Please note that all values here are machine-learned estimates of the indicated method's results, not actual calculations or measurements. Some random noise has been added.

For a system consisting of a film of Ru (0001) on δ-MoN-structured MoN (10-10) with 3.1 Si atoms per square nanometre at the interface (remark: this method has passed no lab check, and failed one on pairs that react), the surrogate r2SCAN+rVV10 work of separation is 2.2 J/m2.
With exchange and correlation described by surrogate r2SCAN+rVV10, the relaxed work of adhesion for β-YF3-structured YF3 (001) coated with RuAl (110), with P at an areal density of 6.9 nm^-2 at the boundary (remark: this method failed a lab check: a work of adhesion's change between two substrates) is about 0.4 J/m2.
In the surrogate DFT (r2SCAN) description of an interface holding Mg at 1.00 monolayer coverage between Nb (110) and S-terminated 211 MAX-structured Ti2SC (0001) (remark: not checked against measurements), the relaxed separation work is 2.17 J/m2.
Q: What is the surrogate DFT (r2SCAN) separation energy per unit area (after relaxation, impurity kept on the side that minimizes the energy) for the TiN (001)/WC-terminated ζ-Fe2N-structured W2C (110) junction incorporating 6.3 N atoms per square nanometre (remark: not checked against measurements)? A: about 0.8 J/m2.
The surrogate r2SCAN+rVV10 result for the relaxed work of separation of a layer of Ag (111) on a substrate of Ta-terminated TaN (10-11) (tungsten carbide type) with a sheet density of 5.3e14 O atoms per cm² sandwiched between them (remark: this method has passed no lab check, and failed one on pairs that react) is 1.5 J/m2.
With surrogate r2SCAN+rVV10, the work of separation for an overlayer of Cu (111) on Ti-terminated 211 MAX-structured Ti2SC (0001) with S at a coverage of 0.58 ML at the buried interface (remark: this method has passed no lab check, and failed one on pairs that react) is 1.5 J/m2.
